A Sb atom occupying a Ge lattice site in ordered Ge₀.₄₃₇₅Si₀.₅₆₂₅ (space group Pm, No. 6) was studied in ML-DD-RSH-CAM (remark: further charges may be stable), where its (−1/0) thermodynamic transition level above the valence band edge equals 1.20 eV.
melt-quenched amorphous Si–Ca–O–N (26.8 at.% Si, 17.2 at.% Ca, 26.3 at.% O and 29.7 at.% N) was studied in ML-r2SCAN+rVV10 (remark: a learned potential made the glass), where its elastic modulus (E) equals 117 GPa.